Surrogate-model predictions

diamond cubic Si (space group Fd-3m), one Mn atom in an interstitial position in the first coordination shell of the Mn_i defect | ML-predicted HSE06 (remark: shallow levels aren't counted) | energy of the +1/0 transition above the valence band top 0.87 eV
θ-Al2O3 (space group C2/m), nearest-neighbor pair of a vacancy on the Al site and the Al vacancy | estimated HSE06 (remark: shallow levels aren't counted) | +2/+1 level, VBM-referenced 0.39 eV